# Approximate values from a learned model for possibly hypothetical materials (not simulated directly)

With ML-r2SCAN, we obtain for the (110) surface of Ag2NbV (Imm2) a workfunction of 4.22 eV.
With ML-r²SCAN+rVV10, we obtain for amorphous Ta31In26Y23Se20 oxide (remark: a learned potential made the glass) a density ρ of 6.44 g/cm3.
Calculations on a Ga0.8125In0.1875Sb/InSb0.125P0.875 heterostructure, strained to In0.125Al0.875Sb (001) with ML-HSE06 + spin-orbit coupling (remark: this method failed a lab check) yield a valence-band edge of In0.1875Ga0.8125Sb above that of InP0.875Sb0.125 of 0.52 eV.
With ML-r²SCAN+rVV10, we obtain for a Cu(001)/LaScO3(100) stack (remark: this method failed a lab check) an interface separation energy of 1.28 J m⁻².
Calculations on La0.71Hf0.29O1.001N0.429 glass with ML-r²SCAN+rVV10 (remark: a learned potential made the glass) yield a formation energy of -3.04 eV atom⁻¹.
Calculations on Mo3Si on GaN(10-10) with ML-r²SCAN with HSE06 band edges (remark: this method failed a lab check) yield a Φ_Bn of 0.90 eV.
Calculations on a neutral O vacancy in Al5O6(ScO3) (Cmc21) (O-rich) with ML-HSE06 yield a formation energy E_f of 6.33 eV.
Calculations on the (301) surface of Ti3Te2 (I4/mmm) with ML-r²SCAN+D4 yield a workfunction of 4.00 eV.